Estimates, from a fitted model

TiC0.728Ir0.182 | ML-estimated elastic constant C44 | 140 GPa